formula & symmetry & functional & remark & top zone-centre optical mode [cm⁻¹] \\
\hline
Zr4Tm10O23 & No. 38 & ML-r2SCAN0 & without LO-TO splitting & 746 \\
TcNiO3 & No. 161 & ML-r2SCAN+U & without LO-TO splitting & 719 \\
MoPdBaO6 & No. 149 & ML-r2SCAN meta-GGA & without LO-TO splitting & 729 \\
ordered LiI0.25Cl0.75 & No. 31 & ML-r2SCAN meta-GGA & without LO-TO splitting & 401 \\
Fe8Ni3TeO18 & No. 7 & ML-r2SCAN+U & without LO-TO splitting & 700 \\
GaLaGe & No. 99 & ML-r2SCAN meta-GGA & without LO-TO splitting & 227 \\
WCu2V5O11 & No. 2 & ML-r2SCAN meta-GGA & without LO-TO splitting & 704 \\
Mn3Rb2O4 & No. 72 & ML-r2SCAN+rVV10 & without LO-TO splitting & 581 \\
Al2MgSi6O16 & No. 1 & ML-r2SCAN meta-GGA & without LO-TO splitting & 1219 \\
Re2Zn2Al2Lu2O15 & No. 8 & ML-r2SCAN+U & without LO-TO splitting & 918 \\
MoLi2P5O15 & No. 11 & ML-r2SCAN+U & without LO-TO splitting & 1366 \\
SnCs2I2Cl4 & No. 139 & ML-HSEsol & without LO-TO splitting & 299 \\